* As4Sn3 in P-43m: ML-DFT (r2SCAN) largest shear d 8 pC/N
* Fe5Ge3Mn in P-31m: ML-DFT (r2SCAN) unscreened plasma energy of free electrons 3.7 eV
* GeNi5Te8 in F-43m: ML-DFT (r2SCAN) resistivity times mean free path 23 ×10⁻¹⁶ Ω m²
* B2O5W in I-42m: ML-DFT (r2SCAN) largest longitudinal d 1 pC/N
* Bi4O7Se8Ti4Zn in P1: ML-DFT (r2SCAN) estimated least direct gap with spin-orbit coupling 0.9 eV
* FeNSb2Sn8Te2 in I4/m: ML-DFT (r2SCAN) rms Fermi velocity 4.6 ×10⁵ m/s
* Ca2Sc4As3Te2 in I4/mmm: ML-DFT (r2SCAN) mean interband ε2 from 800 to 2500 nm 8
* C6H12Cl4Bi2O2Sn in P-1: ML-hybrid DFT (HSE06) estimated band gap with spin-orbit coupling 3.7 eV